IrCu6Sc2Mg4Er (P4/mmm)
functional: ML-r²SCAN
bulk modulus: 91 GPa